Estimates for ideal, clean interfaces

{"compound": "CuPd(110) bonded to Ni2Si(100)", "method": "surrogate r2SCAN+rVV10", "remark": "this method has passed no lab check, and failed one on pairs that react", "work of separation [J/m²]": 3.56}
{"compound": "P42/n Zr3Si(100) on I-42m Ag2ZnSnS4(001)", "method": "surrogate r2SCAN+rVV10", "remark": "this method failed a lab check: work of separation", "work of separation [J/m²]": 2.88}
{"compound": "InTaO4(110)/MgSc2S4(110) stack", "method": "surrogate r2SCAN+rVV10", "work of separation [J/m²]": 1.13}
{"compound": "C2/m NbAs2(20-1) on P63/mmc Sc2O2S(0001)", "method": "surrogate r2SCAN+rVV10", "remark": "this method failed a lab check: work of separation", "work of separation [J/m²]": 0.62}
{"compound": "Pm-3m Sc3InN(110) on I-43m Pd16S7(110)", "method": "surrogate r2SCAN+rVV10", "work of separation [J/m²]": 3.89}
{"compound": "Co2B(211)/Fe3Al(110) stack", "method": "surrogate r2SCAN+rVV10", "work of separation [J/m²]": 4.47}
{"compound": "Al(001) bonded to HfN(110)", "method": "surrogate r2SCAN+rVV10", "remark": "this method has passed no lab check, and failed one on pairs that react", "work of separation [J/m²]": 3.03}
{"compound": "Pm-3m FeCo(110) on Pbcn CaB2O4(001)", "method": "surrogate r2SCAN+rVV10", "remark": "this method failed a lab check: work of separation", "work of separation [J/m²]": 0.8}
{"compound": "Pnma PdGe(011) on Im-3m V(100)", "method": "surrogate r2SCAN+rVV10", "work of separation [J/m²]": 3.43}
{"compound": "P63/mcm Zr5Al3C(10-11) on I41/amd Mo2N(101)", "method": "surrogate r2SCAN+rVV10", "work of separation [J/m²]": 4.53}
{"compound": "cubic CdS(100)/LiH(100) stack", "method": "surrogate r2SCAN+rVV10", "work of separation [J/m²]": 0.54}
{"compound": "V3Sn(110)/orthorhombic perovskite BaTiO3(010) stack", "method": "surrogate r2SCAN+rVV10", "remark": "this method failed a lab check: work of separation", "work of separation [J/m²]": 2.47}
{"compound": "Ni3Sn4(001)/NbFeSb(100) stack", "method": "surrogate r2SCAN+rVV10", "remark": "this method failed a lab check: work of separation", "work of separation [J/m²]": 2.48}
{"compound": "Hf3Si2(111)/RbTmS2(10-11) stack", "method": "surrogate r2SCAN+rVV10", "remark": "this method failed a lab check: work of separation", "work of separation [J/m²]": 1.68}
{"compound": "SrTiO3(110)/CaTiO3(001) stack", "method": "surrogate r2SCAN+rVV10", "work of separation [J/m²]": 2.75}
{"compound": "YbSi2(10-11)/ThTe(100) stack", "method": "surrogate r2SCAN+rVV10", "work of separation [J/m²]": 2.57}
{"compound": "Pmmn Cu3Sn(001) on P63/mmc Os(0001)", "method": "surrogate r2SCAN+rVV10", "work of separation [J/m²]": 3.46}
{"compound": "Ba(110) bonded to IrO2(100)", "method": "surrogate r2SCAN+rVV10", "remark": "this method has passed no lab check, and failed one on pairs that react", "work of separation [J/m²]": 3.51}
{"compound": "Fm-3m Cu(110) on R-3m KHoS2(0001)", "method": "surrogate r2SCAN+rVV10", "remark": "this method failed a lab check: work of separation", "work of separation [J/m²]": 0.37}
{"compound": "Pt2Te3(0001)/CuBr(110) stack", "method": "surrogate r2SCAN+rVV10", "remark": "this method failed a lab check: work of separation", "work of separation [J/m²]": 0.23}
{"compound": "CoSi(100)/Cu3Sn(021) stack", "method": "surrogate r2SCAN+rVV10", "work of separation [J/m²]": 2.39}
{"compound": "Sr(001) bonded to NiSi(210)", "method": "surrogate r2SCAN+rVV10", "remark": "this method has passed no lab check, and failed one on pairs that react", "work of separation [J/m²]": 2.23}
{"compound": "P63/mmc Hf(0001) on Fm-3m LaSb(100)", "method": "surrogate r2SCAN+rVV10", "work of separation [J/m²]": 1.99}
{"compound": "YSi(010)/ZnSe(110) stack", "method": "surrogate r2SCAN+rVV10", "remark": "this method failed a lab check: work of separation", "work of separation [J/m²]": 1.11}
{"compound": "MgB2(10-11)/SnS2(0001) stack", "method": "surrogate r2SCAN+rVV10", "remark": "this method failed a lab check: work of separation", "work of separation [J/m²]": 1.44}
{"compound": "Pb(001) bonded to MgO(001)", "method": "surrogate r2SCAN+rVV10", "remark": "this method failed a lab check: a work of adhesion's change between two substrates", "work of separation [J/m²]": 0.38}
{"compound": "TiRu(100)/β-Co(111) stack", "method": "surrogate r2SCAN+rVV10", "work of separation [J/m²]": 4.63}
{"compound": "Cmcm Gd3NbO7(100) on Fm-3m CdF2(110)", "method": "surrogate r2SCAN+rVV10", "work of separation [J/m²]": 1.71}
{"compound": "K(100)/Ta2Se(001) stack", "method": "surrogate r2SCAN+rVV10", "work of separation [J/m²]": 0.63}
{"compound": "TiIr3(100)/V3Sb(100) stack", "method": "surrogate r2SCAN+rVV10", "work of separation [J/m²]": 5.13}
{"compound": "ErMg(100)/SrNb6O16(010) stack", "method": "surrogate r2SCAN+rVV10", "remark": "this method failed a lab check: work of separation", "work of separation [J/m²]": 4.21}
{"compound": "I41/amd Mo2N(101) on Im-3m Na(110)", "method": "surrogate r2SCAN+rVV10", "work of separation [J/m²]": 1.36}